formula & space group & case & method & remark & result \\
\hline
BaBiSbO₆ & P3̄1c & silicon incorporated on the oxygen sublattice (Si_O) & ML-r2SCAN with HSE06 band edges & further charges may be stable & trap level Et − Ev (0/-) 2.99 eV \\
hexagonal CdSe(101̄0) with an YIr₂(111) overlayer & - & - & ML-r2SCAN+rVV10 & this method failed a lab check & work of separation W_sep 1.98 J m⁻² \\